Surrogate-model predictions for real and hypothetical materials.

[ML-r2SCAN] I6K2O18Ti (#148), absolute temperature 300 K: percentage of lattice thermal conductivity from wave-like tunnelling = 30.5
[ML-r2SCAN] AlGaK2Na4O6 (#12), absolute temperature 300 K: percentage of lattice thermal conductivity from wave-like tunnelling = 29.2
[ML-r2SCAN] H2O (#62), absolute temperature 300 K: percentage of lattice thermal conductivity from wave-like tunnelling = 13.0
[ML-r2SCAN] AsCdFSr (#129), absolute temperature 300 K: percentage of lattice thermal conductivity from wave-like tunnelling = 5.3
[ML-r2SCAN] AlBBrLaO7Sc2 (#123), absolute temperature 300 K: percentage of lattice thermal conductivity from wave-like tunnelling = 10.3
[ML-r2SCAN+U] CoO8S2Sr (#148), absolute temperature 300 K: percentage of lattice thermal conductivity from wave-like tunnelling = 15.5
[ML-r2SCAN+U] Y2MnGaO6 (P21/c), at 300 K: percentage of lattice thermal conductivity from wave-like tunnelling = 10.0
[ML-r2SCAN+U+rVV10] FePtInO5 (P21), at 300 K: percentage of lattice thermal conductivity from wave-like tunnelling = 2.4